Estimated by a model fitted to DFT

Crystal	Functional	Remark	Work of separation [J/m2]
TaB(010)/SnO2(100) junction	surrogate r2SCAN+rVV10	this method failed a lab check: work of separation	4.25
Cr(100)/Ti5Si3(10-10) junction	surrogate r2SCAN+rVV10	-	3.54
Au(111)/tetragonal YSi2(001) junction	surrogate r2SCAN+rVV10	-	2.27
SiO2(111) (α-cristobalite type) with a V(110) overlayer	surrogate r2SCAN+rVV10	this method failed a lab check: a work of adhesion's change between two substrates	1.72
NbGe2(0001)/LiNbO2(0001) junction	surrogate r2SCAN+rVV10	this method failed a lab check: work of separation	0.96
MgPdF6(11-20)/tetragonal PbTiO3(100) junction	surrogate r2SCAN+rVV10	-	1.02
Pm-3m NiAl(110) on Fm-3m ZrO2(110)	surrogate r2SCAN+rVV10	this method failed a lab check: work of separation	1.52
LiPd(10-10)/YB4(100) junction	surrogate r2SCAN+rVV10	-	3.22
Tl(10-11)/FeB(110) junction	surrogate r2SCAN+rVV10	-	1.34
Sn(100)/Cu2SnTe3(010) junction	surrogate r2SCAN+rVV10	-	0.55
hexagonal C(0001)/V(110) junction	surrogate r2SCAN+rVV10	-	1.99
CuAlSe2(101)/TiS3(001) junction	surrogate r2SCAN+rVV10	-	0.28
Pm-3m Ca3SnO(110) on P2/c ZnWO4(010)	surrogate r2SCAN+rVV10	-	1
fcc Co(110)/SmRh(100) junction	surrogate r2SCAN+rVV10	-	4.13
Fm-3m CoSi2(110) on Fm-3m K2O(110)	surrogate r2SCAN+rVV10	this method failed a lab check: work of separation	1.17
Hf5Ge3(0001)/PtIn2(111) junction	surrogate r2SCAN+rVV10	-	3.15
cubic ZnS(110)/SiS2(010) junction	surrogate r2SCAN+rVV10	-	0.17
LaCuO3(11-20)/CaMg2Bi2(10-11) junction	surrogate r2SCAN+rVV10	this method failed a lab check: work of separation	1.76
Mn2Au(001)/Ta5Ge3(110) junction	surrogate r2SCAN+rVV10	-	3.72
Pm-3m LuPd(111) on Fm-3m Na2Se(111)	surrogate r2SCAN+rVV10	this method failed a lab check: work of separation	1.14
Pm-3m HoHg(110) on F-43m TmNiSb(110)	surrogate r2SCAN+rVV10	this method failed a lab check: work of separation	2.17
I4/mmm TaNi2(110) on Fm-3m K2O(111)	surrogate r2SCAN+rVV10	this method failed a lab check: work of separation	1.71
Zr5Ge3(10-10)/MoP(10-10) junction	surrogate r2SCAN+rVV10	-	3.89
MgAg(100)/ZrRu(111) junction	surrogate r2SCAN+rVV10	-	3
YbIn(100)/Zr3Te(100) junction	surrogate r2SCAN+rVV10	-	2.31
triclinic HfZrO4(101) [baddeleyite (-101)]/CdUO4(010) junction	surrogate r2SCAN+rVV10	-	1.31
PtSn(10-10)/CeO2(111) junction	surrogate r2SCAN+rVV10	this method failed a lab check: work of separation	0.88
Rh(110)/BaCu4S3(010) junction	surrogate r2SCAN+rVV10	this method failed a lab check: work of separation	1.81
Ta2Se3(10-1)/NiTe2(0001) junction	surrogate r2SCAN+rVV10	-	0.41
MoC(10-10)/HfRu(110) junction	surrogate r2SCAN+rVV10	-	5.14
ilmenite-structured MgTiO3(0001) with an AgMg(110) overlayer	surrogate r2SCAN+rVV10	this method failed a lab check: a work of adhesion's change between two substrates	1.14
Ca(001) on NiGe(011) (MnP structure)	surrogate r2SCAN+rVV10	this method has passed no lab check, and failed one on pairs that react	2.26